Machine-learning estimates for possibly hypothetical materials:

| Crystal | Space group | System | Functional | Remark | Result |
|---|---|---|---|---|---|
| V₁₃O₁₆ | I-43m | (211) surface | ML-DFT (r2SCAN) | - | work function 3.56 eV |
| Tl₄NbF₆ | R-3c | - | ML-DFT (r2SCAN) | - | predicted band gap 0.22 eV |
| CeLu₅SiS₃ | P4/nmm | - | ML-r2SCAN+rVV10 | - | mean linear thermal expansion at 300 K 10.1 ppm/K |
| LaAs₂ | Cc | N-for-As substitution | ML-hybrid DFT (HSE06) | further charges may be stable | transition level above valence band (+1/0) 0.26 eV |
| LaAgGeTe₃ | P2₁/m | - | ML-r2SCAN+rVV10 | - | formation energy -0.79 eV/atom |
| LiNbTeO₆ | R3 | - | ML-hybrid DFT (HSE06) | - | predicted band gap 4.06 eV |
| F-43m ZnTe(110) on Pnma GeSe(100) | - | - | ML-r2SCAN+rVV10 | this method failed a lab check | work of separation 0.25 J/m² |
| AgPt₈P₂ | C2/m | (001) surface | ML-DFT (r2SCAN) | - | work function 5.16 eV |
| La₉Ge₂₅Te₂Pd₁₂Pt₆ | C2/m | (112) surface | ML-r2SCAN+rVV10 | - | work function 4.10 eV |
| La₂Pt₃ | Cmce | (010) surface | an ML model of the study of adsorption in HSE06+D4 (starting from r2SCAN's structures) | - | adsorption energy of CO by HSE06+D4 -1.79 eV |
| Y₆Ga₂S | P2₁/c | (11-1) surface | ML-DFT (r2SCAN) | - | work function 3.22 eV |
| KMn₂(PO₄)₃ | R-3c | - | ML-r2SCAN+U | - | formation energy -2.28 eV/atom |
| chalcopyrite MgSnSb₂ | - | - | ML-r2SCAN and r2SCAN+rVV10 | - | static dielectric constant 13.6 |
| MoB(112) (α-MoB type) with a Pt₃Sn(111) overlayer | - | - | ML-r2SCAN+rVV10 | this method failed a lab check | work of separation 3.51 J/m² |
| Sr3Ca3Cd2Te8 | P63/mmc | at 300 K | ML-r2SCAN+rVV10 | - | isotopically pure lattice thermal conductivity 1.44 W/(m K) |
| Sr₃Mg₂Zr₆RhN₁₁ | P6₃/m | - | ML-DFT (PBEsol) | - | predicted band gap 0.05 eV |